A fitted model's guesses for possibly hypothetical materials (not calculations):

Calculations on amorphous Si63S21Se16 with ML-r²SCAN+rVV10 (remark: a learned potential made the glass) yield a mass density ρ$_{m}$ of 2.69 g/cm3.
With ML-r²SCAN+rVV10 with HSE06 band edges, we obtain for antisite barium on the selenium sublattice (Ba$_\text{Se}$) in BaFe$_{2}$Se$_{4}$ (I422, tetragonal) (remark: further charges may be stable) a (0/+) CTL above the VBM of 1.56 eV.
Calculations on FeSbTe (Pmn21) with ML-r²SCAN+rVV10, from the Fermi surface yield a directionally averaged Drude plasma energy of 1.82 eV.
With ML-r²SCAN, we obtain for SGa$_{2}$Ge$_{2}$ (I4/mmm, tetragonal) a predicted band gap of 0.00 eV.
With ML-r²SCAN, we obtain for Pt$_{3}$Mo on top of a-SiO$_{2}$ (remark: a learned potential made the glass; this method failed a lab check) an effective work function (EWF) of 4.88 eV.
With ML-r²SCAN+rVV10 with HSE06 band edges, we obtain for the Sr$_{2}$Nb$_{2}$O$_{7}$ (010) (Cmc2$_{1}$)/Bi$_{2}$Al$_{4}$O$_{9}$ (010) (Pbam) heterojunction, fit 2 a valence band discontinuity ΔE$_{v}$ (positive if higher in Sr$_{2}$Nb$_{2}$O$_{7}$) of -0.86 eV.
Calculations on a vacancy on the hydrogen sublattice (V$_\text{H}$) in I(SCl$_{3}$)(ClH) (P-1, triclinic) with ML-HSE (remark: further charges may be stable) yield a (−/0) CTL above the VBM of 1.57 eV.
Calculations on AgMg (110) deposited on Al$_{2}$SiO$_{5}$ (001) with ML-r²SCAN+rVV10 (remark: this method failed a lab check) yield a work of separation of 1.21 J/m2.
Calculations on VN (100) (Fm-3m) on an YInO$_{3}$ (11-20) (P6$_{3}$cm) substrate with ML-r²SCAN+rVV10 with HSE06 band edges (remark: this method failed a lab check) yield an electron barrier height of 0.17 eV.
Calculations on a vacancy on the magnesium sublattice (V$_\text{Mg}$) in SrMgCdP$_{2}$ (Cm, monoclinic) with ML-HSE (remark: further charges may be stable) yield a (−/0) CTL above the VBM of 0.23 eV.
With ML-r²SCAN with HSE06 band edges, we obtain for the V$_{3}$Rh/Si (111) interface, with interfacial Bi (remark: this method failed a lab check) an electron barrier height of 0.43 eV.
Calculations on the Mo$_{3}$S$_{4}$/6H-SiC (000-1) interface with ML-r²SCAN yield an interfacial energy of 1.82 J/m2.
Calculations on ZnGa$_{2}$ (Cmcm, orthorhombic) with ML-r²SCAN yield a formation energy per atom of 0.11 eV per atom.
Calculations on the junction between In$_{x}$Ga$_{1-x}$As (x = 0.375) and Al$_{0.75}$Ga$_{0.25}$As$_{0.5}$Sb$_{0.5}$ on InP(001) with ML-HSE06 + spin-orbit coupling (remark: this method failed a lab check) yield a valence band discontinuity ΔE$_{v}$ (positive if higher in In$_{0.375}$Ga$_{0.625}$As) of -0.01 eV.
With ML-HSE06 + spin-orbit coupling, we obtain for In0.3125Al0.6875N/Al0.375Ga0.625N on GaN(10−10) (remark: this method failed a lab check) a valence band discontinuity ΔE$_{v}$ (positive if higher in In$_{0.3125}$Al$_{0.6875}$N) of 0.12 eV.
Calculations on PtAl2 on AlGaSb2(110) with ML-r²SCAN with HSE06 band edges (remark: this method failed a lab check) yield an electron barrier height of 0.42 eV.
With an ML model of a dielectric-dependent hybrid + spin-orbit coupling, we obtain for the junction between YAl$_{x}$Sc$_{1-x}$O$_{3}$ (x = 0.5) and AgNbO$_{3}$ on BaZrO$_{3}$(001) (remark: this method failed a lab check) a valence band discontinuity ΔE$_{v}$ (positive if higher in YAl$_{0.5}$Sc$_{0.5}$O$_{3}$) of -0.76 eV.
With ML-r²SCAN+U and HSE06, we obtain for Cd$_{5}$Be$_{2}$O$_{7}$ (Cc, monoclinic) a low-frequency dielectric constant of 10.7.
Calculations on Ba$_{4}$BiLaTi$_{4}$O$_{15}$ (Cmmm, orthorhombic) with ML-r²SCAN yield an effective hole mass of 1.87 m₀.
With ML-r²SCAN+rVV10, we obtain for Bi$_{3}$CNBr$_{2}$ (P2$_{1}$, monoclinic) a shear modulus of 13.4 GPa.
Calculations on amorphous Ca$_{24.5}$Te$_{17}$O$_{58.5}$ with ML-r²SCAN+rVV10 (remark: a learned potential made the glass) yield an energy of formation of -2.28 eV per atom.
Calculations on HfNBr (R-3m, rhombohedral) with ML-HSE yield a predicted band gap of 2.76 eV.
Calculations on Ga$_{5}$Si (Cmce, orthorhombic) with ML-r²SCAN yield a predicted band gap of 0.00 eV.
With ML-r²SCAN, we obtain for Zr$_{2}$Co$_{2}$Ga (Immm, orthorhombic) a predicted band gap of 0.00 eV.
Calculations on the junction between In$_{0.5}$Ga$_{0.5}$As$_{0.0625}$Sb$_{0.9375}$ and InAs on InAs(110) with ML-HSE06 + spin-orbit coupling (remark: this method failed a lab check) yield a valence band discontinuity ΔE$_{v}$ (positive if higher in In$_{0.5}$Ga$_{0.5}$As$_{0.0625}$Sb$_{0.9375}$) of 0.79 eV.
With ML-r²SCAN, we obtain for SrB$_{6}$O$_{4}$N$_{4}$ (C2/c, monoclinic) (temperature: 300) a direction-averaged phonon thermal conductivity of the isotopically pure crystal at room temperature from the Boltzmann transport equation with r2SCAN of 9.9 W/m·K.
Calculations on CaPd$_{2}$Ag$_{3}$(11-21) surface (P6/mmm, hexagonal) with ML-r²SCAN yield an adsorption energy of OH calculated with the r²SCAN functional of -0.97 eV.
Calculations on MgZrPt$_{6}$ (P4/mmm, tetragonal) with ML-r²SCAN yield a Drude plasma energy ħΩ_p of 4.58 eV.
Calculations on the Ni/In$_{2}$AsP (110) interface with ML-r²SCAN yield an interfacial energy of 0.41 J/m2.
With ML-DD-RSH-CAM, we obtain for antisite barium on the phosphorus sublattice (Ba$_\text{P}$) in BaP$_{3}$NO$_{11}$ (P2$_{1}$/c, monoclinic) (remark: further charges may be stable) a (0/+) CTL above the VBM of 2.94 eV.
Calculations on the NbGa$_{3}$/Si (110) interface with ML-r²SCAN with HSE06 band edges (remark: this method failed a lab check) yield an electron barrier height of 0.48 eV.
Calculations on K$_{3}$Y$_{3}$PaS$_{8}$ (R-3m, rhombohedral) with ML-r²SCAN+rVV10 yield a predicted band gap of 0.51 eV.